ML-r2SCAN+rVV10 gives a (151)-oriented Li3SbGe2 surface in Cmmm, no. 65 a work function φ of 3.76 eV.

ML-DFT-PBEsol predicts that a (2-1-12)-oriented Ag2CuRhO4 surface in P-31m, no. 162 has a specific surface energy of 1.04 J/m^2.

ML-DFT-r2SCAN predicts that Ir2RuO6 in Pc, no. 7 has an estimated band gap of 0.00 eV.

ML-DFT-HSE06 gives Li2AgS3F18 in C2, no. 5 a formation energy from the elements of -1.87 eV atom⁻¹.